| formula | symmetry | case | method | remark | result |
|---|---|---|---|---|---|
| VSc15Ho15NaO48 | P1 | - | ML-HSE06 | 4f levels left out | predicted E_g 3.66 eV |
| SrTeO4 | P2_1/c | (011) face | ML-r²SCAN | - | IP 6.81 eV |
| Rh2Mo3Al5Nd10O30 | F-43m | - | ML-r²SCAN | - | modulus of rigidity (G) 92 GPa |
| Ca3Li4P4 | Immm | T = 300 K | ML-r2SCAN+rVV10 | - | κ_L (isotopically pure) 4.5 W/(m K) |
| O2Sn3 | C2/c | - | ML-r²SCAN | - | intraband plasma frequency 3.37 eV |
| SnBiBS4 | P2_1 | (10-1) face, from the bulk band edges | ML-r2SCAN+rVV10 | - | IP 5.49 eV |
| Ca4In6O12Te | I-43m | - | ML-r²SCAN | - | compression modulus 84 GPa |
| RuAl (110) on MgF2 (110) | - | - | ML-r2SCAN+rVV10 | this method failed a lab check | work of separation 0.58 J/m² |
| a-As–Se–S (19 at.% As, 74 at.% Se and 7 at.% S) | - | - | an ML model of a learned potential | - | mass per unit volume 4.02 g/cm^3 |
| W9PtSe7S13 | P-1 | antisite S on the Pt sublattice | ML-HSE06 | further charges may be stable | (0/-) charge transition level above the VBM 1.09 eV |
| AuAl2 on top of 6H-SiC (000-1) | - | - | ML-r²SCAN | - | specific interface energy γ_i 1.95 J/m² |
| Mg2TeSe | P3m1 | H in an interstitial position, at the chemical potential limit most favorable to the defect | ML-r2SCAN+rVV10 with HSE06 band edges | further charges may be stable | defect formation energy at mid-gap 1.77 eV |
| a-In0.6Ge0.4Ox | - | - | ML-r2SCAN+rVV10 | a learned potential made the glass | formation energy E_f -1.77 eV atom⁻¹ |
| La2ZnO4 | I4/mmm | - | ML-r²SCAN | without LO-TO splitting | highest optical phonon frequency at Γ 604 cm-1 |
| NbSc2N2 | P4/nmm | - | ML-r²SCAN | - | predicted E_g 0.00 eV |
| a-As–Sb–Te–S (32 at.% As, 29 at.% Sb, 12 at.% Te and 27 at.% S) | - | - | ML-r2SCAN with HSE06's shift | a learned potential made the glass; this method failed a lab check | predicted Tauc gap 0.84 eV |